Surrogate-model predictions

Formula & Theory & Remark & Work of separation [J/m^2] \\
\hline
tantalum nitride (10-10) (P-6m2)/vanadium dihydride (110) (Fm-3m) stack & estimated r2SCAN+rVV10 & - & 3.42 \\
MgBe₂N₂ (0001) (P-3m1)/bismuth oxyselenide (103) (I4/mmm) stack & estimated r2SCAN+rVV10 & - & 0.78 \\
neodymium (0001) (P6₃/mmc)/Cu₃Sn (021) (Pmmn) stack & estimated r2SCAN+rVV10 & - & 2.41 \\
Hf₅Te₄ (110) (I4/m)/lanthanum gallate (001) (Pnma) stack & estimated r2SCAN+rVV10 & this method failed a lab check: work of separation & 1.31 \\
cerium (111) coating on orthorhombic perovskite-type yttrium orthoaluminate (100) & estimated r2SCAN+rVV10 & this method failed a lab check: a work of adhesion's change between two substrates & 1.87 \\
PtIn₂ (110) (Fm-3m)/zirconia (100) (P4₂/nmc) stack & estimated r2SCAN+rVV10 & this method failed a lab check: work of separation & 0.79 \\
palladium monogermanide (111) (Pnma)/magnesium (0001) (P6₃/mmc) stack & estimated r2SCAN+rVV10 & - & 2.08 \\
titanium disilicide (010) (Cmcm)/tantalum nitride (11-20) (P-6m2) stack & estimated r2SCAN+rVV10 & - & 3.63 \\
TiGa₃ (112) (I4/mmm)/sodium chloride (100) (Fm-3m) stack & estimated r2SCAN+rVV10 & this method failed a lab check: work of separation & 0.31 \\
pentamolybdenum trisilicide (101) (I4/mcm)/tin tungstate (010) (Pnna) stack & estimated r2SCAN+rVV10 & this method failed a lab check: work of separation & 1.78 \\
tantalum diboride (10-11) (P6/mmm)/thulium oxide (110) (Ia-3) stack & estimated r2SCAN+rVV10 & this method failed a lab check: work of separation & 1.59 \\
KAgO (110) (I4/mmm)/K₂HgO₂ (110) (I4/mmm) stack & estimated r2SCAN+rVV10 & - & 0.69 \\